# Neural-network predictions for possibly hypothetical materials (not calculations)

ML-HSE06 run on PbK2Si3O9 in P-1 finished: predicted VBM–CBM gap = 3.87 eV